1. 32.6Nb2O5-61.1ZrO2-6.2La2O3 glass (mol%): ML-r²SCAN with HSE06's shift (remark: a learned potential made the glass; this method failed a lab check) predicted Tauc gap energy ET 4.37 eV